# Output of a DFT surrogate for materials that may not exist

| Compound | Space group | Functional | Result |
|---|---|---|---|
| Sr3RhZr3 | C2/m | ML-r2SCAN+rVV10 | plasma frequency ω<sub>p</sub> 1.95 eV |
| orthorhombic Ta<sub>3</sub>IrPd<sub>2</sub> | Amm2, no. 38 | ML-DFT-r2SCAN | plasma frequency ω<sub>p</sub> 4.37 eV |
| orthorhombic Ba<sub>2</sub>LaGaAs | Pmm2, no. 25 | ML-DFT-r2SCAN | plasma frequency ω<sub>p</sub> 1.72 eV |
| orthorhombic NdCrMnB<sub>6</sub> | Imm2, no. 44 | ML-r2SCAN, from the Fermi surface | ⟨ħω_p⟩ 1.79 eV |